# Learned estimates of DFT results for possibly hypothetical materials (not simulated directly)

Sr0.76Si0.19Sc0.05O1.22 glass / ML-r²SCAN (remark: a learned potential made the glass) / energy of formation (E_form): -3.08 eV/atom
Al0.4Y0.38La0.17Si0.05O1.525 glass / ML-r²SCAN (remark: a learned potential made the glass) / energy of formation (E_form): -3.47 eV/atom
Ge0.05Si0.06As0.46S0.43 glass / ML-r2SCAN+D3 (remark: a learned potential made the glass) / energy of formation (E_form): -0.13 eV/atom
amorphous As53Ti33Y14 oxide / ML-r²SCAN (remark: a learned potential made the glass) / energy of formation (E_form): -2.50 eV/atom
aluminum magnesium yttrium oxynitride glass (Mg/(Al+Mg+Y) = 0.12, Y/(Al+Mg+Y) = 0.07, N/(N+O) = 0.11) / ML-r²SCAN (remark: a learned potential made the glass) / energy of formation (E_form): -2.90 eV/atom
amorphous As25Ge32Si15Se28 / ML-r2SCAN+D3 (remark: a learned potential made the glass) / energy of formation (E_form): -0.05 eV/atom
scandium yttrium aluminum titanium oxynitride glass (Y/(Sc+Y+Al+Ti) = 0.16, Al/(Sc+Y+Al+Ti) = 0.08, Ti/(Sc+Y+Al+Ti) = 0.07, N/(N+O) = 0.16) / ML-r²SCAN (remark: a learned potential made the glass) / energy of formation (E_form): -3.09 eV/atom
Ge0.02As0.16Te0.82 glass / ML-r2SCAN+D3 (remark: a learned potential made the glass) / energy of formation (E_form): 0.12 eV/atom
amorphous Si51Y28Al21 oxide / ML-r²SCAN (remark: a learned potential made the glass) / energy of formation (E_form): -3.21 eV/atom
Ga0.62Ge0.13As0.15Se0.1 glass / ML-r2SCAN+D3 (remark: a learned potential made the glass) / energy of formation (E_form): -0.32 eV/atom
amorphous Al44Si40Y16 oxide / ML-r²SCAN (remark: a learned potential made the glass) / energy of formation (E_form): -3.15 eV/atom
amorphous As35Ge22Se33Te10 / ML-r2SCAN+D3 (remark: a learned potential made the glass) / energy of formation (E_form): -0.01 eV/atom